Formula, Symmetry, Case, Method, Remark, Result
Cu2GeTe2S, "Imm2, no. 44", (010) facet, ML-r2SCAN meta-GGA, -, work function 4.86 eV
SbS(PS4), "C2/c, no. 15", -, ML-r2SCAN meta-GGA, -, electronic permittivity 5.70
Ca3Mo–a-HfO2 interface, -, -, ML-r2SCAN meta-GGA, a learned potential made the glass; this method failed a lab check, effective work function 3.25 eV
CdSnSbP, "Cc, no. 9", "Fe substitutional on Sn, in the growth that favours it most", ML-r2SCAN+rVV10 with HSE06 band edges, further charges may be stable, formation energy with Fermi level in mid gap 1.87 eV
Zn4SnO6, "P1, no. 1", at 300 K, ML-r2SCAN meta-GGA, -, isotopically pure lattice thermal conductivity 10.7 W/(m K)
crystalline NiCaN2 on amorphous HfO2 with 2 O/nm² between them, -, -, ML-r2SCAN meta-GGA, a learned potential made the glass, unrelaxed work of separation 3.05 J/m²
GaAs0.4375Sb0.5625/In0.1875Al0.625Ga0.1875As0.1875Sb0.8125 on InP(001), -, -, ML-HSE06+SOC, this method failed a lab check, electron barrier from the first layer into the second 0.41 eV
amorphous Al56B33Ca11 oxide, -, -, ML-r2SCAN meta-GGA, a learned potential made the glass, static dielectric constant 7.17
ZnMn2S3, "P63, no. 173", -, ML-r2SCAN and r2SCAN+rVV10, -, electronic permittivity 5.46
Ho2(CN2)3, P6322, -, ML-r2SCAN meta-GGA, -, bulk modulus 92 GPa
"SrTi0.75Sn0.25O3/Ba0.5Pb0.5Hf0.75Ti0.25O3 interface, coherently strained to (001)-oriented YScO3", -, -, an ML model of a dielectric-dependent hybrid+SOC, this method failed a lab check, hole barrier from the first layer into the second -0.71 eV
Sc3Ga5O12, Ia-3d, Ru on Sc's site, ML-HSE06 hybrid DFT, further charges may be stable, transition level above valence band (0/-1) 3.76 eV
amorphous Al61Si39 oxynitride with 66% N, -, -, ML-r2SCAN+rVV10, a learned potential made the glass, density 3.06 g/cm³
rhombohedral Ti8C5(0001) on a cubic antiperovskite Ca3PN(110) substrate, -, -, ML-r2SCAN+rVV10 with HSE06 band edges, this method failed a lab check, electron barrier 1.20 eV
amorphous Mg0.59Si0.41O0.647N0.509, -, -, ML-r2SCAN+rVV10, a learned potential made the glass, density 2.89 g/cm³
amorphous Ge10Si13Se34S43 (at.%), -, -, an ML model of a learned potential, -, density 2.67 g/cm³